Estimated by a model fitted to DFT

ML-r2SCAN+rVV10 predicts that P6/mmm FeSn(20-21) on Pbca HfO2(010) (remark: this method failed a lab check: work of separation) has a work of separation of 0.98 J/m². ML-r2SCAN+rVV10 gives Pm-3m BaMoO3(110) on Pbam Bi2Al4O9(010) (remark: this method failed a lab check: work of separation) a work of separation of 0.92 J/m². ML-r2SCAN+rVV10 predicts that W (110) deposited on zinc blende-structured SiC (110) (remark: this method failed its lab check) has a work of separation of 4.02 J/m². ML-r2SCAN+rVV10 gives Cu3Au (111) deposited on corundum-structured In2O3 (11−20) (remark: this method failed a lab check: a work of adhesion's change between two substrates) a work of separation of 1.29 J/m².